Machine-learning estimates, not calculations

According to ML-predicted HSE06, Sr on Zr's site next to W on Zr's site in monoclinic ZrO2 (P21/c) has a pair binding energy for (Sr_{Zr}-W_{Zr})••• formed from Sr_{Zr}× + W_{Zr}•• + h⁺ (positive means attraction) of 0.42 eV.
At the ML-estimated HSE06 level, the Hf_{Ga}–Ga_{i} pair in wurtzite GaN (P63mc) shows a pair binding energy for Fermi energy at the valence band edge (positive means attraction) of -1.05 eV.